Machine-learning estimates, not calculations

CaTiO3(010) with a Ni3Ge(100) overlayer was studied in ML-r2SCAN+rVV10 (remark: this method failed a lab check: work of separation), where its work of separation equals 2.3 J/m².
Zr(0001) on Y2Si2O7(110) (thortveitite structure) was studied in ML-r2SCAN+rVV10 (remark: this method failed a lab check: a work of adhesion's change between two substrates), where its work of separation equals 1.7 J/m².
the interface between In(101) and MgWO4(010) (wolframite structure) was studied in ML-r2SCAN+rVV10 (remark: this method failed a lab check: a work of adhesion's change between two substrates), where its work of separation equals 0.4 J/m².
Within ML-r2SCAN+rVV10, Pnma SrRuO3(010) on P6/mmm SrPd5(10-10) is found to have a work of separation of 2.1 J/m².
Within ML-r2SCAN+rVV10, Ta(110) on Ta-ended TaN(10−11) (tungsten carbide structure) (remark: this method has passed no lab check, and failed one on pairs that react) is found to have a work of separation of 5 J/m².
P-6m2 MoP(0001) on Fm-3m CaO(100) was studied in ML-r2SCAN+rVV10 (remark: this method failed a lab check: work of separation), where its work of separation equals 1.3 J/m².
SrO2(001) with a MgCN2(01-12) overlayer was studied in ML-r2SCAN+rVV10, where its work of separation equals 0.4 J/m².
Na2Se(110) with a RhSi(100) overlayer was studied in ML-r2SCAN+rVV10 (remark: this method failed a lab check: work of separation), where its work of separation equals 0.9 J/m².
Within ML-r2SCAN+rVV10, Ir(001) on NbN(001) (rock salt structure) (remark: this method has passed no lab check, and failed one on pairs that react) is found to have a work of separation of 4.2 J/m².
ZrN(100) with an YB2(10-11) overlayer was studied in ML-r2SCAN+rVV10, where its work of separation equals 1.9 J/m².
Within ML-r2SCAN+rVV10, NdNbO4(010) with a Pt(111) overlayer (remark: this method failed a lab check: work of separation) is found to have a work of separation of 1 J/m².
Within ML-r2SCAN+rVV10, ZnGa2Te4(100) with a Co2FeSi(100) overlayer (remark: this method failed a lab check: work of separation) is found to have a work of separation of 1.6 J/m².